Estimates for ideal, clean interfaces

At the surrogate r2SCAN+rVV10 level, R-3m PdCoO2(01-12) on P-3m1 MgCl2(0001) (remark: this method failed a lab check: work of separation) shows a work of separation of 0.3 J/m².
At the surrogate r2SCAN+rVV10 level, a V3B4(001) (Immm)/bismuth indate (110) (Pna21) stack (remark: this method failed a lab check: work of separation) shows a work of separation of 2.1 J/m².
According to surrogate r2SCAN+rVV10, Pm-3m MgPd(110) on R-3m Bi(01-15) has a work of separation of 1.2 J/m².
According to surrogate r2SCAN+rVV10, a thulium oxyiodide (001) (P4/nmm)/aluminum phosphide (100) (F-43m) stack has a work of separation of 0.5 J/m².
According to surrogate r2SCAN+rVV10, a Co2MnSi(111) (Fm-3m)/NaTmS2(0001) (R-3m) stack (remark: this method failed a lab check: work of separation) has a work of separation of 1.4 J/m².
At the surrogate r2SCAN+rVV10 level, the interface between lanthanum(111) and hafnium carbide (110) (rock salt structure) (remark: this method has passed no lab check, and failed one on pairs that react) shows a work of separation of 3.7 J/m².
At the surrogate r2SCAN+rVV10 level, an aluminum niobate (001) (C2/m)/zirconium disulfide (0001) (P-3m1) stack shows a work of separation of 0.3 J/m².
At the surrogate r2SCAN+rVV10 level, a cadmium(10-10) (P63/mmc)/ZrMo2(110) (Fd-3m) stack shows a work of separation of 2.8 J/m².
At the surrogate r2SCAN+rVV10 level, Fd-3m LuRh2(111) on P-3m1 SrZn2P2(0001) (remark: this method failed a lab check: work of separation) shows a work of separation of 2.3 J/m².
At the surrogate r2SCAN+rVV10 level, the interface between palladium(001) and Al-ended Ta2AlC(0001) (211 MAX structure) (remark: this method has passed no lab check, and failed one on pairs that react) shows a work of separation of 5.3 J/m².
At the surrogate r2SCAN+rVV10 level, a nickel chloride (0001) (R-3m)/indium antimonide (111)A (F-43m) stack shows a work of separation of 0.3 J/m².
At the surrogate r2SCAN+rVV10 level, a MgAu(100) (Pm-3m)/Sr3SnO(100) (Pm-3m) stack shows a work of separation of 1.7 J/m².
At the surrogate r2SCAN+rVV10 level, the interface between gold(001) and TiSi-ended pentatitanium trisilicide (10−11) (Mn5Si3 structure) (remark: this method has passed no lab check, and failed one on pairs that react) shows a work of separation of 3.2 J/m².
At the surrogate r2SCAN+rVV10 level, Hf(0001) on MgTiO3(0001) (ilmenite structure) (remark: this method failed a lab check: a work of adhesion's change between two substrates) shows a work of separation of 2.2 J/m².
At the surrogate r2SCAN+rVV10 level, a ZrRh3(111) (Pm-3m)/copper cadmium tin sulfide (103) (I-42m) stack (remark: this method failed a lab check: work of separation) shows a work of separation of 2.6 J/m².
According to surrogate r2SCAN+rVV10, the interface between lanthanum(111) and Sr-ended strontium zirconate (101) (orthorhombic perovskite structure) (remark: this method failed a lab check: a work of adhesion's change between two substrates) has a work of separation of 1.3 J/m².
At the surrogate r2SCAN+rVV10 level, the interface between molybdenum(110) and beryllium aluminate (101) (olivine structure) (remark: this method failed a lab check: a work of adhesion's change between two substrates) shows a work of separation of 2 J/m².
According to surrogate r2SCAN+rVV10, a LuIr2(110) (Fd-3m)/actinium dihydride (110) (Fm-3m) stack has a work of separation of 2.8 J/m².
According to surrogate r2SCAN+rVV10, a TmNiSb(100) (F-43m)/SrBi2O4(100) (C2/m) stack has a work of separation of 1 J/m².
According to surrogate r2SCAN+rVV10, Fm-3m TiN(100) on P63/mmc PtSb(10-10) has a work of separation of 0.9 J/m².
According to surrogate r2SCAN+rVV10, an ytterbium(100) (Fm-3m)/silver(111) (Fm-3m) stack has a work of separation of 2 J/m².
At the surrogate r2SCAN+rVV10 level, a trinickel diselenide (10-11) (R32)/cobalt aluminate (100) (Fd-3m) stack (remark: this method failed a lab check: work of separation) shows a work of separation of 1.3 J/m².
At the surrogate r2SCAN+rVV10 level, a TiIr3(100) (Pm-3m)/LiPb(10-11) (R-3m) stack shows a work of separation of 3.3 J/m².
According to surrogate r2SCAN+rVV10, the interface between antimony(0001) and tungsten monoboride (110) (α-MoB structure) (remark: this method has passed no lab check, and failed one on pairs that react) has a work of separation of 1 J/m².
At the surrogate r2SCAN+rVV10 level, Fm-3m Co2MnGe(110) on Fm-3m AcH2(111) shows a work of separation of 2.1 J/m².
According to surrogate r2SCAN+rVV10, a ThNi2(10-11) (P6/mmm)/copper(110) (Fm-3m) stack has a work of separation of 3.1 J/m².
According to surrogate r2SCAN+rVV10, P4/nmm AgLaOS(001) on P63/mmc InGaO3(11-20) has a work of separation of 1.3 J/m².
According to surrogate r2SCAN+rVV10, Fd-3m ZrW2(111) on Fm-3m Co2FeAl(111) has a work of separation of 4.8 J/m².
At the surrogate r2SCAN+rVV10 level, a Zr5Te6(11-20) (P-3m1)/beryllium telluride (110) (F-43m) stack (remark: this method failed a lab check: work of separation) shows a work of separation of 0.6 J/m².
According to surrogate r2SCAN+rVV10, a cobalt monogermanide (110) (C2/m)/molybdenum disulfide (0001) (P63/mmc) stack (remark: this method failed a lab check: work of separation) has a work of separation of 0.8 J/m².
According to surrogate r2SCAN+rVV10, P-3m1 SrMg2Bi2(0001) on P-3m1 La2O2Se(0001) has a work of separation of 0.9 J/m².
At the surrogate r2SCAN+rVV10 level, a strontium zirconate (110) (Pm-3m)/nickel ferrite (100) (Imma) [spinel (110)] stack shows a work of separation of 3.2 J/m².